Approximate values: calculated results with some random noise added.

What does approximate r2SCAN+rVV10 with HSE06 band edges give for the valence-band edge of MoTe2 above that of CdTe of P63/mmc MoTe2(0001) on F-43m CdTe(111)B? -0.5 eV.
Checked the approximate HSE06 (3-/-) charge transition level above the VBM for Al on Hf's site next to Sr on Hf's site in HfO2 (Pca21) (remark: the host may rearrange around Al_Hf–Sr_Hf(-1)) and got about 1.7 eV.
With the approximate HSE06 functional, the migration barrier for 3D percolation for Au migration by the interstitial mechanism in CdTe (F-43m, zinc-blende, charge +1) works out to 0.52 eV.
The value we adopt for the approximate r2SCAN (Ansatz, on a learned potential's structure, mesh ang: 24) segregation energy normalised per defect of a 3-fold supercell of the tungsten Σ3(112) grain boundary with fluorine and silicon at interstitial positions 1 and 3, respectively, and sulfur replacing the compressed host atom is 0.03 eV.
Going by approximate r2SCAN, the partitioning energy (bulk Si0.5Ge0.5 minus bulk Ge) for Sn in place of Ge or Si at the interface of Si0.5Ge0.5 on Ge(001) (1.55×10¹⁴ per cm²) (remark: the alloy is an ordered stand-in) should be -0.1 eV.
We report the approximate HSE06 migration barrier for 3D percolation for C interstitial migration in AlN (#186, wurtzite, doubly negative) (remark: In r2SCAN a form with the displaced host atom further from the guest, or the host further rearranged, lies up to 0.1 eV below the lowest compact form) as about 2.3 eV.
With the approximate HSE06 functional, the (+/2+) charge transition level below the CBM for a substitutional F impurity at the O site adjacent to a Ti vacancy in rutile (TiO2) (remark: sensitive to the host's soft mode; F_O–v_Ti(+2) can rearrange into a lower defect; the host may rearrange around F_O–v_Ti(+2); a lower state of F_O–v_Ti(+2) may be missing; the host may rearrange around F_O–v_Ti(+1); F_O–v_Ti can rearrange into a lower defect) works out to about 3.64 eV.
This section concerns Sr on Hf's site in HfO2 (Pca21), whose metastable (-/0) charge transition level below the CBM in approximate HSE06 is about 4.20 eV.
For Ga in place of Ge or Si at the interface of Si on Si0.75Ge0.25(001) (1.66×10¹⁴ per cm²) (remark: the alloy is an ordered stand-in), we find the approximate HSE06 energy relative to the main interface site (Si site, third atomic layer of Si0.75Ge0.25) to be -0.03 eV.
